Within ML-PBEsol, monoclinic Zn$_2$Sn$_2$SbP$_3$ (space group C2) is found to have a shear modulus of 36 GPa. hexagonal PtZr$_4$N$_3$ (space group P6$_3$/mmc) was studied in ML-r2SCAN, where its shear modulus equals 96 GPa. Within ML-r2SCAN, tetragonal Au$_2$Zn (space group I4/mmm) is found to have a shear modulus of 22 GPa. Within ML-r2SCAN, trigonal AgHf$_3$Pu$_8$S$_{16}$ (space group P-3m1) is found to have a shear modulus of 27 GPa. cubic K$_2$Te$_3$O$_7$ (space group Pa-3) was studied in ML-r2SCAN, where its shear modulus equals 16 GPa. C17H15CdNO6 (space group C2/c) was studied in ML-r2SCAN+rVV10, where its shear modulus equals 8 GPa. cubic Ti$_2$VPd (space group Fm-3m) was studied in ML-r2SCAN, where its shear modulus equals 58 GPa. Within ML-r2SCAN+U+rVV10, Bi10Fe8O27 (space group Cm) is found to have a shear modulus of 41 GPa. cubic Ac$_3$SnN (space group Pm-3m) was studied in ML-r2SCAN+rVV10, where its shear modulus equals 38 GPa. Within ML-r2SCAN, pyrochlore Mn$_2$Sc$_2$O$_7$ is found to have a shear modulus of 131 GPa. monoclinic IrHfSe$_2$O$_8$ (space group P2$_1$/c) was studied in ML-r2SCAN+U+rVV10, where its shear modulus equals 31 GPa. trigonal SrY$_2$Re$_3$Si$_{12}$Ir$_3$ (space group P-3m1) was studied in ML-r2SCAN, where its shear modulus equals 88 GPa. orthorhombic Sr$_{11}$Y$_2$In$_9$Bi$_4$ (space group Fmmm) was studied in ML-r2SCAN, where its shear modulus equals 22 GPa. Within ML-r2SCAN, cubic ZrTaCo$_4$ (space group F-43m) is found to have a shear modulus of 85 GPa. Within ML-r2SCAN+rVV10, Sr3SnP (space group Pnma) is found to have a shear modulus of 17 GPa. Within ML-r2SCAN, trigonal Hf$_3$Sc$_9$Cr$_2$N$_3$ (space group P-3) is found to have a shear modulus of 57 GPa. Within ML-r2SCAN+U, triclinic Ca$_2$CrGe$_2$O$_8$ (space group P-1) is found to have a shear modulus of 48 GPa. monoclinic NaGaGeO$_4$ (space group Cm) was studied in ML-r2SCAN+rVV10, where its shear modulus equals 25 GPa. monoclinic Ni$_3$RuSn$_2$ (space group C2/m) was studied in ML-r2SCAN, where its shear modulus equals 60 GPa. monoclinic RbSb$_2$O$_4$(PO$_4$) (space group C2/m) was studied in ML-r2SCAN+rVV10, where its shear modulus equals 51 GPa. orthorhombic Na$_2$CaNb$_2$O$_7$ (space group Cmcm) was studied in ML-r2SCAN, where its shear modulus equals 64 GPa. HgZn2Si3As6 (space group C2) was studied in ML-r2SCAN, where its shear modulus equals 44 GPa. hexagonal LaRuAl$_3$ (space group P6$_3$/mmc) was studied in ML-r2SCAN, where its shear modulus equals 60 GPa. Within ML-r2SCAN+D4, antiperovskite Sm$_3$TlC is found to have a shear modulus of 58 GPa.